Estimates for ideal, clean interfaces

Formula, Theory, Remark, Work of separation [J/m²]
film of Fe(110) on Y2Si2O7(111) (thortveitite structure), surrogate r2SCAN+rVV10, this method failed a lab check: a work of adhesion's change between two substrates, 1.1
cubic CoAl(100) on a hexagonal Nd(0001) substrate, surrogate r2SCAN+rVV10, -, 4.1
tetragonal Nb5Si3(101) on a 3C-Ag(111) substrate, surrogate r2SCAN+rVV10, -, 2.5
P-3m1 Co2AlSi2(0001) on Fd-3m YNi2(111), surrogate r2SCAN+rVV10, -, 3.4
I4/mcm TiSb2(101) on F-43m CdTe(110), surrogate r2SCAN+rVV10, this method failed a lab check: work of separation, 0.7
I41/amd WB(001) on Fd-3m Ti2C(100), surrogate r2SCAN+rVV10, -, 4.8
body-centered cubic Ta(110) on a hexagonal CuScO2(10-10) substrate, surrogate r2SCAN+rVV10, this method failed a lab check: work of separation, 2.2
body-centered cubic Ta(110) on a rhombohedral BaGeF6(11-20) substrate, surrogate r2SCAN+rVV10, this method failed a lab check: work of separation, 0.8
cubic ScAl3(111) on a rhombohedral CaSnF6(11-20) substrate, surrogate r2SCAN+rVV10, this method failed a lab check: work of separation, 2
rhombohedral MoS2(0001) on a rhombohedral CaGa2As2(11-20) substrate, surrogate r2SCAN+rVV10, -, 0.3
rhombohedral Ti2O3(11-20) on a bct In(110) substrate, surrogate r2SCAN+rVV10, -, 0.9
face-centered cubic Al(111) on a cubic VN(100) substrate, surrogate r2SCAN+rVV10, -, 1.3